README: all listed values are machine-learned estimates of what the stated method would give and should not be cited as calculations or measurements. Some random noise has been added.

As for interstitial Zr neighboring interstitial Ti in 2H-tungsten(IV) selenide, the pairing energy for neutral defects (energy released on pairing) with ML-predicted HSE06 comes out at 1.28 eV.
The ML-predicted HSE06 number for the incremental interstitial binding energy of the palladium interstitial bound to a complex of one vacancy and three Se on adjoining lattice sites in germanium (Ge) (remark: all defects neutral) is 1.4 eV.
ML-predicted r2SCAN relaxed interfacial work of separation for the Ag(001)/Sr-terminated SrHfO3(010) (orthorhombic perovskite structure) interface with 7.5 atoms of carbon per square nanometre (remark: not checked against measurements): 0.64 J/m^2.
The interfacial segregation energy (energy at the preferred interface site, taking the semiconductor interior as zero) obtained with ML-predicted r2SCAN for a substitutional tellurium atom at the interface between Si0.2Ti0.8O2 and SiGe(100) (remark: an idealized interface; a learned potential made the glass) is -0.94 eV.
If you need the relaxed work of separation (cost per unit area of detaching the film, with the impurity on the more favourable face) for Na(110) on LaAlO3(11-20) (rhombohedral perovskite structure) with 7.4 atoms of phosphorus per square nanometre trapped beneath the film (remark: not checked against measurements), ML-predicted r2SCAN gives 0.61 J/m^2.
The ML-predicted HSE06 binding energy (positive if they attract) (between neutral defects) for phosphorus incorporated on the silicon sublattice adjacent to sulfur incorporated on the germanium sublattice in zinc-blende SiGe (chemically ordered alloy) is 1.36 eV.
At the ML-predicted r2SCAN+rVV10 level, the relaxed separation energy per unit area for Au(001) deposited over manganese at an areal density of 5.7 nm^-2 on HfO2(-111) (baddeleyite structure) (remark: this method failed a lab check: a work of adhesion's change between two substrates) is about 1.4 J/m^2.
Note on the Pt_i-Sr_Ti associate in rutile (titanium dioxide): association energy (neutral pair from neutral constituents, > 0 is attractive) with ML-predicted HSE06 is about 4.4 eV.
Method: ML-predicted r2SCAN; property: interfacial work of separation (both surfaces relaxed, impurity retained by the one that binds it more strongly); structure: the Sc(0001)/In2O3(110) (bixbyite structure) interface with sulfur at 1.13 monolayer coverage (remark: not checked against measurements); value: about 4.6 J/m^2.
The entry for Au on Ga's site next to F on O's site in β-Ga2O3 (C2/m) records the ML-predicted HSE06 binding energy (positive if they attract) (between neutral defects) as 3.3 eV.
The ML-predicted r2SCAN data give the segregation energy (dopant energy at the best interface site minus that inside the semiconductor) for substitutional zinc on the Si site at the buried interface of HfN-covered SiGe(110) (remark: an idealized interface) as -0.39 eV.
[ML-predicted r2SCAN] The minimum segregation energy (interface minus semiconductor interior, at the most favourable site) for the Be/Si(110) heterointerface hosting the molybdenum interstitial (remark: an idealized interface) is -2.8 eV.
The table lists the ML-predicted HSE06 incremental binding energy (separate cluster and interstitial minus the combined complex, all neutral) for an extra niobium atom between lattice sites attached to the vacancy-centred AsV cluster in diamond cubic Si (Fd-3m) as about 2.95 eV.
The entry for an interface holding hydrogen at a dose of 2.8e14 cm^-2 between Ag(111) and IrO2(100) (rutile structure) (remark: not checked against measurements) records the ML-predicted r2SCAN impurity-modified work of separation as 1.02 J/m^2.
ML-predicted HSE06 | silver replacing germanium paired with carbon replacing germanium (AgGe–CGe) in zinc-blende Si₀.₅Ge₀.₅ (an ordered alloy) | pair binding energy (positive = bound) for neutral defects | about 0.2 eV
